Ag2Rh (P6_3/mmc) by ML-DFT (r2SCAN) -> C13 86 GPa